- PdGe(111) [Pnma] deposited on Co2Si(001) [Pnma]: ML-r2SCAN+rVV10 (remark: this method failed a lab check) work of separation 3.1 J/m²
- Ni3P(101) [I-4] deposited on Ni3P(110) [I-4]: ML-r2SCAN+rVV10 (remark: this method failed a lab check) work of separation 3.2 J/m²
- P63/mmc V2GaC(0001) on P63/mmc Co(0001): ML-r2SCAN+rVV10 (remark: this method failed a lab check) work of separation 5.3 J/m²
- K2Se3(100) [Cmc21] deposited on ZrN(100) [Fm-3m]: ML-r2SCAN+rVV10 (remark: this method failed a lab check) work of separation 1.4 J/m²
- InGaN2(010) [Pmc21] [wurtzite (10-10)] deposited on MoTe2(0001) [P63/mmc]: ML-r2SCAN+rVV10 (remark: this method failed a lab check) work of separation 0.5 J/m²
- AlInN2(010) [Pmc21] [wurtzite (10-10)] deposited on Ca3VN3(100) [Cmcm]: ML-r2SCAN+rVV10 (remark: this method failed a lab check) work of separation 1.6 J/m²
- NiSi(001) [Pnma] deposited on La2SiO5(010) [P21/c]: ML-r2SCAN+rVV10 (remark: this method failed a lab check) work of separation 1.3 J/m²
- Fm-3m Li2Te(111) on P4/mbm V3B2(201): ML-r2SCAN+rVV10 (remark: this method failed a lab check) work of separation 1.2 J/m²
- Na3Sb(10-11) [P63/mmc] deposited on B6P(0001) [R-3m]: ML-r2SCAN+rVV10 (remark: this method failed a lab check) work of separation 1.4 J/m²
- Pm-3m CsHgF3(100) on P63mc InN(10-10): ML-r2SCAN+rVV10 (remark: this method failed a lab check) work of separation 1.8 J/m²
- Ba2SnO4(001) [I4/mmm] deposited on CaF2(111) [Fm-3m]: ML-r2SCAN+rVV10 (remark: this method failed a lab check) work of separation 0.4 J/m²
- CaTa4O11(11-20) [P6322] deposited on Ni3S2(10-11) [R32]: ML-r2SCAN+rVV10 (remark: this method failed a lab check) work of separation 0.9 J/m²
- La(111) [Fm-3m] deposited on Nb(110) [Im-3m]: ML-r2SCAN+rVV10 (remark: this method failed a lab check) work of separation 2.7 J/m²
- NaI(100) [Fm-3m] deposited on Ga2O3(100) [C2/m]: ML-r2SCAN+rVV10 (remark: this method failed a lab check) work of separation 0.3 J/m²
- Pm-3m HoTl(110) on P6/mmm AlB2(10-11): ML-r2SCAN+rVV10 (remark: this method failed a lab check) work of separation 2.2 J/m²
- Cr(110) [Im-3m] deposited on AlGaN2(100) [Pmc21] [wurtzite (11-20)]: ML-r2SCAN+rVV10 (remark: this method failed a lab check) work of separation 3.0 J/m²
- Sn(101) [I41/amd] deposited on InPO4(001) [Cmcm]: ML-r2SCAN+rVV10 (remark: this method failed a lab check) work of separation 1.2 J/m²
- P213 CoSi(100) on P42/mnm GeO2(101): ML-r2SCAN+rVV10 (remark: this method failed a lab check) work of separation 1.9 J/m²
- Cs2PtCl6(111) [Fm-3m] deposited on Ag2ZnSiS4(010) [Pc]: ML-r2SCAN+rVV10 (remark: this method failed a lab check) work of separation 0.2 J/m²
- LiTa3O8(110) [C2/c] deposited on KPrO2(10-14) [R-3m]: ML-r2SCAN+rVV10 (remark: this method failed a lab check) work of separation 0.9 J/m²
- ScPd3(100) [Pm-3m] deposited on Bi2Se3O10(100) [C2/c]: ML-r2SCAN+rVV10 (remark: this method failed a lab check) work of separation 2.3 J/m²
- Fdd2 PtF4(010) on Fm-3m PbSe(100): ML-r2SCAN+rVV10 (remark: this method failed a lab check) work of separation 1.3 J/m²
- TaAs(001) [I41md] deposited on SrIn2P2(0001) [P63/mmc]: ML-r2SCAN+rVV10 (remark: this method failed a lab check) work of separation 2.8 J/m²
- P21/m TiS3(001) on Pm-3n W(100): ML-r2SCAN+rVV10 (remark: this method failed a lab check) work of separation 3.2 J/m²